Q: What does ML-r²SCAN give for hexagonal Y2Si3O9 (21-30) (space group P63/m, no. 176) (from the bulk band edges)?
A: The IP is 7.4 eV.

Task: estimate the ML-HSE result for monoclinic BaMgO3 (0 0 1) (space group P21/m, no. 11) (from the bulk band edges).
Answer: IP 5.1 eV

Q: What does ML-r²SCAN give for orthorhombic Cs2AgTaSe4 (2 3 0) (space group Pmn21, no. 31) (from the bulk band edges)?
A: The IP is 4.6 eV.

Q: What does ML-HSE give for the (01-1) surface of C24H24MnN6O4 (space group P-1) (from the bulk band edges)?
A: The IP is 5.2 eV.

Task: estimate the ML-r²SCAN+rVV10 result for tetragonal Mg3BeTe4 (1 0 2) (space group I-42m, no. 121) (from the bulk band edges).
Answer: IP 5.9 eV

Q: What does ML-HSE give for orthorhombic dicesium trisulfide (0 1 0) (space group Cmc21, no. 36) (from the bulk band edges)?
A: The IP is 3.8 eV.

Q: What does ML-r²SCAN give for tetragonal Ge2RuO6 (3 1 0) (space group I4/m, no. 87) (from the bulk band edges)?
A: The IP is 6.7 eV.

Task: estimate the ML-HSE result for orthorhombic Y2GaSbO7 (1 1 2) (space group Imma, no. 74) (from the bulk band edges).
Answer: IP 7.5 eV

Task: estimate the ML-HSE result for monoclinic K3BTe3 (0 1 0) (space group C2/c, no. 15) (from the bulk band edges).
Answer: IP 4.0 eV

Q: What does ML-HSE give for the (110) surface of BaNb2O(P4O13)(P2O7) (space group C2/m) (from the bulk band edges)?
A: The IP is 10.2 eV.

Q: What does ML-r²SCAN give for orthorhombic SrH2P4 (0 1 0) (space group Fddd, no. 70) (from the bulk band edges)?
A: The IP is 4.5 eV.

Q: What does ML-HSE give for the (001) surface of Lu2TiO5 (space group Pnma) (from the bulk band edges)?
A: The IP is 7.0 eV.

Q: What does ML-HSE give for monoclinic MnZrS4 (1 0 0) (space group C2/m, no. 12) (from the bulk band edges)?
A: The IP is 6.5 eV.

Task: estimate the ML-HSE result for orthorhombic ZnYGaO4 (0 0 1) (space group Cmcm, no. 63) (from the bulk band edges).
Answer: IP 6.3 eV

Task: estimate the ML-HSE result for hexagonal Rb4P2O7 (10-10) (space group P63/mmc, no. 194) (from the bulk band edges).
Answer: IP 4.9 eV

Q: What does ML-r²SCAN give for the (10-1) surface of GdHfTaO6 (space group P21/c) (from the bulk band edges)?
A: The IP is 7.1 eV.

Q: What does ML-r²SCAN give for monoclinic KCuAs2PC4N3 (1 0 0) (space group C2/m, no. 12) (from the bulk band edges)?
A: The IP is 4.6 eV.

Task: estimate the ML-HSE result for rhombohedral barium nickel vanadate (10-17) (space group R-3, no. 148) (from the bulk band edges).
Answer: IP 7.9 eV

Task: estimate the ML-r²SCAN result for tetragonal CrHgO4 (1 0 0) (space group I41/amd, no. 141) (from the bulk band edges).
Answer: IP 7.7 eV

Q: What does ML-r²SCAN give for orthorhombic K2SnTeO6 (0 1 0) (space group Pnn2, no. 34) (from the bulk band edges)?
A: The IP is 6.0 eV.

Task: estimate the ML-r²SCAN result for monoclinic KOLi (1 1 -2) (space group P21/c, no. 14) (from the bulk band edges).
Answer: IP 3.2 eV

Q: What does ML-HSE give for orthorhombic Zn2BiVO6 (1 1 0) (space group Cmc21, no. 36) (from the bulk band edges)?
A: The IP is 7.4 eV.

Task: estimate the ML-r²SCAN+U result for orthorhombic mercuric sulfate (1 3 0) (space group Cmcm, no. 63) (from the bulk band edges).
Answer: IP 7.8 eV

Q: What does ML-HSE give for tetragonal La6Te3Se4S2 (1 0 5) (space group I-4m2, no. 119) (from the bulk band edges)?
A: The IP is 5.2 eV.